Output of a DFT surrogate for possibly hypothetical materials (not simulated directly):

When the (001) surface of SeSi (Immm) is calculated with ML-RPBE, the sulfur adsorption energy calculated with the RPBE functional is 0.86 eV.
When monoclinic TiTaW3Hg (1 0 -1) (P2_1/c) is calculated with an ML model of the study of adsorption in HSE06+D4 (starting from r2SCAN's structures), the O adsorption energy (HSE06+D4) is -2.28 eV.
When tetragonal TaMo7 (0 0 1) (P4/mmm) is calculated with ML-RPBE, the oxygen adsorption energy calculated with the RPBE functional is -1.56 eV.
When orthorhombic YOGa2 (0 0 1) (Immm) is calculated with ML-r²SCAN, the E_ad of F using r²SCAN is -2.19 eV.
We ran an ML model of the study of adsorption in HSE06+D4 (starting from r2SCAN's structures) on monoclinic MnSi2 (1 0 1) (C2/m) and found that its H adsorption energy (HSE06+D4) is -0.55 eV.
We ran ML-RPBE on tetragonal Ca8Bi5At (1 2 0) (I-4) and found that its oxygen adsorption energy calculated with the RPBE functional is -0.73 eV.
We ran ML-RPBE on cubic V3Sn (2 1 1) (Pm-3n) and found that its hydrogen adsorption energy calculated with the RPBE functional is -0.95 eV.
We ran ML-RPBE on trigonal Ti2Fe4Cu2Rh (10-10) (P321) and found that its oxygen adsorption energy calculated with the RPBE functional is -1.87 eV.
When cubic Cd8In8PbAu2 (3 1 0) (Im-3m) is calculated with ML-r²SCAN, the E_ad of H using r²SCAN is 0.28 eV.
We ran an ML model of the study of adsorption in HSE06+D4 (starting from r2SCAN+rVV10's structures) on the (100) surface of C8H10ClN3O (P-1) and found that its H adsorption energy (HSE06+D4) is 0.78 eV.
We ran ML-RPBE on triclinic Y6Ca3O2N2S6F2 (0 0 1) (P-1) and found that its nitrogen adsorption energy calculated with the RPBE functional is 1.67 eV.
When monoclinic CrFeIr16Rh4 (1 0 0) (C2/m) is calculated with ML-RPBE, the oxygen adsorption energy calculated with the RPBE functional is 0.34 eV.
When cubic Ba3RhAs3 (1 1 0) (F-43m) is calculated with ML-r²SCAN, the DFT-r2SCAN H2O adsorption energy is -0.72 eV.
When monoclinic Sr3Zr2Zn3Ge4O18 (1 1 0) (C2/c) is calculated with an ML model of the study of adsorption in HSE06 (starting from r2SCAN's structures), the HSE06 adsorption energy of OH is 1.38 eV.
We ran ML-RPBE on rhombohedral SrGdO3 (01-12) (R-3c) and found that its ΔE_ads(CO) at the RPBE level is -1.00 eV.
We ran an ML model of the study of adsorption in HSE06+D4 (starting from r2SCAN's structures) on hexagonal Cr4GaCu3 (0001) (P6_3/mmc) and found that its HSE06-D4 adsorption energy of NH3 is -1.06 eV.